Estimated by a model fitted to DFT

{"formula": "Pd₂Ge (101̄0) [P6̄2m]/Ti₉Se₂ (010) [Pbam]", "xc": "surrogate r2SCAN+rVV10", "W_sep [J/m2]": 3.06}
{"formula": "NbN (101̄1) [P6̄m2]/C (111) [Fd3̄m]", "xc": "surrogate r2SCAN+rVV10", "remark": "this method failed a lab check: work of separation", "W_sep [J/m2]": 5.33}
{"formula": "CuAl₂ (110) [I4/mcm]/Y₅Si₃ (0001) [P6₃/mcm]", "xc": "surrogate r2SCAN+rVV10", "W_sep [J/m2]": 2.9}
{"formula": "ThTe (110) [Pm3̄m]/Ti₅Se₄ (100) [I4/m]", "xc": "surrogate r2SCAN+rVV10", "W_sep [J/m2]": 0.9}